Machine-learning estimates, not calculations

{"formula": "RuO₂ (110)/NiSi (001) junction", "xc": "ML-predicted r2SCAN+rVV10", "separation work [J m⁻²]": 2.8}
{"formula": "I4/mcm Pt3Ge(101) on P63/mmc LiNbO2(0001)", "xc": "ML-predicted r2SCAN+rVV10", "remark": "this method failed a lab check: work of separation", "separation work [J m⁻²]": 1.3}
{"formula": "Pm-3m ThRh3(111) on P-6m2 NbN(10-11)", "xc": "ML-predicted r2SCAN+rVV10", "separation work [J m⁻²]": 3.8}
{"formula": "ZrNi₃ (101̄0)/NiSi (001) junction", "xc": "ML-predicted r2SCAN+rVV10", "separation work [J m⁻²]": 4}
{"formula": "Rb₂SnCl₆ (111)/CaZn₂P₂ (0001) junction", "xc": "ML-predicted r2SCAN+rVV10", "separation work [J m⁻²]": 0.3}
{"formula": "V₃Si (100)/CoPt (101) junction", "xc": "ML-predicted r2SCAN+rVV10", "separation work [J m⁻²]": 4.6}
{"formula": "TiGe₂ (010)/SrMg₂Bi₂ (0001) junction", "xc": "ML-predicted r2SCAN+rVV10", "remark": "this method failed a lab check: work of separation", "separation work [J m⁻²]": 1.2}
{"formula": "P4/mmm FePt(101) on P-3m1 SrMg2Sb2(10-11)", "xc": "ML-predicted r2SCAN+rVV10", "remark": "this method failed a lab check: work of separation", "separation work [J m⁻²]": 1.5}
{"formula": "Sr (111)/TaSi₂ (101̄1) stack", "xc": "ML-predicted r2SCAN+rVV10", "remark": "this method has passed no lab check, and failed one on pairs that react", "ideal work of separation (W_sep) [J m⁻²]": 2}
{"formula": "InAs (110)/ThSe₂ (101) junction", "xc": "ML-predicted r2SCAN+rVV10", "separation work [J m⁻²]": 0.6}
{"formula": "Al (100)/Co₂MnAl (111) junction", "xc": "ML-predicted r2SCAN+rVV10", "separation work [J m⁻²]": 4.2}
{"formula": "Sn (110)/Nb₂Se₉ (001) junction", "xc": "ML-predicted r2SCAN+rVV10", "remark": "this method failed a lab check: work of separation", "separation work [J m⁻²]": 0.7}
{"formula": "Ir (111)/La₂O₂S (0001) junction", "xc": "ML-predicted r2SCAN+rVV10", "remark": "this method failed a lab check: work of separation", "separation work [J m⁻²]": 1.4}
{"formula": "Pd₃S (111)/DyH₂ (111) junction", "xc": "ML-predicted r2SCAN+rVV10", "separation work [J m⁻²]": 2.6}
{"formula": "Ir (111)/BiI₃ (0001) junction", "xc": "ML-predicted r2SCAN+rVV10", "remark": "this method failed a lab check: work of separation", "separation work [J m⁻²]": 0.7}
{"formula": "IrAs₃ (100)/SrSe (100) junction", "xc": "ML-predicted r2SCAN+rVV10", "separation work [J m⁻²]": 0.5}
{"formula": "I4/mmm Ba2SnO4(001) on I4/mmm Th2N2Te(103)", "xc": "ML-predicted r2SCAN+rVV10", "separation work [J m⁻²]": 0.8}
{"formula": "Fdd2 Y3Ge5(001) on P63/mmc Tc(10-10)", "xc": "ML-predicted r2SCAN+rVV10", "separation work [J m⁻²]": 3.6}
{"formula": "TiRu (100)/Au (100) junction", "xc": "ML-predicted r2SCAN+rVV10", "separation work [J m⁻²]": 4.1}
{"formula": "RhTe (101̄0)/NiSb (0001) junction", "xc": "ML-predicted r2SCAN+rVV10", "separation work [J m⁻²]": 1.8}
{"formula": "SiC (110) (F4̄3m)/CuGaTe₂ (110) junction", "xc": "ML-predicted r2SCAN+rVV10", "separation work [J m⁻²]": 1.5}
{"formula": "I-4 Ti3Ge(110) on Pm-3m TbHg(100)", "xc": "ML-predicted r2SCAN+rVV10", "separation work [J m⁻²]": 2.8}
{"formula": "Au (100)/Pt₂Si (112) junction", "xc": "ML-predicted r2SCAN+rVV10", "separation work [J m⁻²]": 2.6}
{"formula": "P42/mnm SnO2(110) on Pnnm RuSb2(101)", "xc": "ML-predicted r2SCAN+rVV10", "separation work [J m⁻²]": 1.6}